# Machine-learning estimates for materials that may not exist (not calculations)

With ML-HSE06, we obtain for La2Pb (P-62m, #189) an estimated energy gap of 0.00 eV. Calculations on CaBe4B4SeO14 (P-42m) with ML-r2SCAN yield an isotope-pure κ_ph at T = 300 K, averaged over directions (BTE, r2SCAN) of 13.7 W/(m K). Calculations on the interface between TaPd3 and CdTe(001) with ML-r2SCAN yield an interfacial energy of 0.69 J/m^2. Calculations on Ag on Ta's site in Ta3V2Ag15Te20 (C2221) with ML-r2SCAN+rVV10 with HSE06 band edges (remark: further charges may be stable) yield an ε(+1/0) − E_v of 0.10 eV. Calculations on K4MgO4 (P4_2/nmc, #137) (at 300 K) with ML-r2SCAN+U yield a lattice thermal conductivity κ_l in the absence of isotopic disorder of 1.81 W/(m K). Calculations on a Ti4CoBe3(01-15) slab (R-3m, #166) with ML-r2SCAN yield a WF of 3.84 eV. With ML-r2SCAN, we obtain for the interface between Ti2N and Si(001), with segregated N an interfacial energy of 0.65 J/m^2. Calculations on potassium thiogallate (KGaS2) (I-42d, #122) with ML-HSE06 yield a formation enthalpy of -1.14 eV/atom. Calculations on Ru3V on top of a-SiO2 with ML-r2SCAN (remark: a learned potential made the glass) yield an unrelaxed work of separation of 1.15 J/m^2. Calculations on BiFeIn2O6 (R3, #146) with ML-r2SCAN yield a modulus of rigidity (G) of 54 GPa. With ML-r2SCAN with HSE06's shift, we obtain for amorphous arsenic-tellurium-selenium (37 at.% As, 7 at.% Te and 56 at.% Se) (remark: a learned potential made the glass; this method failed a lab check) an estimated E_g (Tauc) of 1.41 eV. With ML-r2SCAN with HSE06 band edges, we obtain for the oxygen vacancy (V(O)) in Ge3O3N2 (Cmcm, #63) (remark: further charges may be stable) an ε(+1/0) − E_v of 1.94 eV.